{"compound": "CaPd2Ge2", "space_group": "I4/mmm, no. 139", "system": "Ge–Pd antisite pair, charge: 0", "method": "ML-DFT-r2SCAN", "site-exchange energy for two neighboring atoms [eV]": 1.3}
{"compound": "Y4Ta4TeSe13", "space_group": "P4mm", "method": "ML-r2SCAN+rVV10", "enthalpy of formation [eV per atom]": -1.4}